Estimated by a model fitted to DFT

* Mo2C(010)/FeRh(110): estimated r2SCAN+rVV10 ideal work of separation (W_sep) 4 J m⁻²
* Mg2Si(110)/CaCl2(110): estimated r2SCAN+rVV10 ideal work of separation (W_sep) 0.5 J m⁻²
* FePt(101)/Pt2Ge(10-10): estimated r2SCAN+rVV10 ideal work of separation (W_sep) 3.3 J m⁻²
* BaAu2P4(001)/KNdTe2(10-14): estimated r2SCAN+rVV10 ideal work of separation (W_sep) 0.6 J m⁻²
* Mg(10-11)/YCuS2(100): estimated r2SCAN+rVV10 (remark: this method failed a lab check: work of separation) ideal work of separation (W_sep) 0.8 J m⁻²
* MoP(10-11)/SiO2(100) [I-42d]: estimated r2SCAN+rVV10 (remark: this method failed a lab check: work of separation) ideal work of separation (W_sep) 2.1 J m⁻²
* R-3 NaBiO3(0001) on R-3m SnSb2Te4(0001): estimated r2SCAN+rVV10 ideal work of separation (W_sep) 0.3 J m⁻²
* TaAs(001)/Hf3Si2(110): estimated r2SCAN+rVV10 ideal work of separation (W_sep) 4.3 J m⁻²